| Formula | Symmetry | Method | Spectral reflectance R(λ) at 550 nm [%] |
|---|---|---|---|
| Pt3Ag2Au | P-3m1 | ML-DFT (r2SCAN) | 61.4 |